Task: estimate the ML-r2SCAN with HSE06 band edges result for an InBi contact on c-BN(110) (remark: this method failed a lab check).
Answer: n-type Schottky barrier 2.26 eV

Task: estimate the ML-r2SCAN+rVV10 with HSE06 band edges result for the ZrTe2/ML ZrS3 junction (remark: this method failed a lab check).
Answer: n-type Schottky barrier 0.36 eV

Q: What does ML-r2SCAN+rVV10 give for Ca1 Sb4 Sn2 Tl1 in P4/mmm, #123?
A: The predicted band-gap energy is 0.00 eV.

Task: estimate the ML-r²SCAN result for O4 Pd1 Ti1 in Pmn21, #31.
Answer: incompressibility 213 GPa

Task: estimate the ML-LDA result for Ba3 Pd13 Sr1 Ta3 V3 in Cm, #8.
Answer: shear modulus 36.0 GPa

Q: What does ML-r²SCAN give for a (001)-oriented surface of Pt1 Sc1 in P4/nmm, #129?
A: The vacuum work function is 4.24 eV.

Q: What does ML-r2SCAN+rVV10 give for the Sb(0001)/ML ZrSe2 junction?
A: The unrelaxed work of separation W_sep is 0.27 J/m2.

Task: estimate the ML-HSE06+SOC result for In0.8125Ga0.1875As/AlAs0.75Sb0.25 grown on GaAs(001) (remark: this method failed a lab check).
Answer: electron barrier from In0.8125Ga0.1875As into AlAs0.75Sb0.25 0.64 eV

Task: estimate the ML-r²SCAN result for La3 Pd8 Sn4 Y3 in C2/m, #12.
Answer: plasma energy ħω_p 2.62 eV

Q: What does ML-r2SCAN+rVV10 give for B2 Cs7 I3 O4 in R-3m, #166?
A: The shear modulus is 6.8 GPa.

Task: estimate the ML-HSE06 result for Ge1 Li1 Na1 O4 Zn1 in Cc, #9.
Answer: predicted band-gap energy 4.60 eV

Q: What does ML-HSE06 give for Mn1 Na1 Ni1 S6 in P312, #149?
A: The high-frequency dielectric constant is 10.0.

Q: What does ML-r²SCAN give for Al3SbSe2 in Immm?
A: The predicted band-gap energy is 0.00 eV.

Q: What does ML-HSE06+SOC give for GaAs0.5625Sb0.4375/GaP grown on AlAs0.625P0.375(001) (remark: this method failed a lab check)?
A: The electron barrier from GaAs0.5625Sb0.4375 into GaP is -0.07 eV.

Task: estimate the ML-r2SCAN+rVV10 result for amorphous Si43B24Sr18Fe15 oxide (remark: a learned potential made the glass).
Answer: formation energy -2.86 eV atom⁻¹

Q: What does ML-r²SCAN give for B3 Be1 Re2 in Imm2, #44?
A: The incompressibility is 320 GPa.

Task: estimate the ML-r²SCAN result for Bi dissolved in Ni at 400 K.
Answer: free energy change per solute atom on segregation from the bulk to grain boundaries -1.16 eV

Task: estimate the ML-r2SCAN+rVV10 result for C6H6N4S2 in P-1, #2.
Answer: predicted band-gap energy 2.81 eV

Q: What does ML-r2SCAN with hybrid band edges give for an a-Y2O3/Ge gate stack (remark: a learned potential made the glass; this method failed a lab check)?
A: The ΔEc (Y2O3 relative to Ge) is 2.40 eV.

Task: estimate the ML-r²SCAN result for a (10-11)-oriented surface of Ba7 Hf4 O24 Pu4 Sr1 in R-3, #148.
Answer: VBM depth below vacuum 3.46 eV

Q: What does ML-r²SCAN give for a (100)-oriented surface of SrI2 (strontium iodide) in Fd-3m, #227?
A: The surface energy γ is 0.16 J/m2.

Q: What does ML-r²SCAN give for Pd2 Pr1 Th1 in Amm2, #38?
A: The incompressibility is 91 GPa.

Task: estimate the ML model of the study of adsorption in HSE06+D4 (starting from r2SCAN's structures) result for a (110)-oriented surface of Bi1 In1 Pd4 Zn2 in Fd-3m, #227.
Answer: ΔE_H* (HSE06+D4) -0.31 eV

Task: estimate the ML-r²SCAN result for a dilute Ru impurity in Zr (zirconium) in P63/mmc, #194.
Answer: E_sol relative to the pure solute element 0.43 eV